Machine-learning estimates, not calculations

Q: What does ML-predicted HSE06 give for Al on Hf's site next to Na on Hf's site in monoclinic HfO2 (remark: shallow levels aren't counted)?
A: The transition level above valence band (-2/-4) is 2.23 eV.

Task: estimate the ML-estimated HSE06 result for interstitial Li next to interstitial N in wurtzite GaN (remark: shallow levels aren't counted).
Answer: energy of the +2/+1 transition above the valence band top 1.11 eV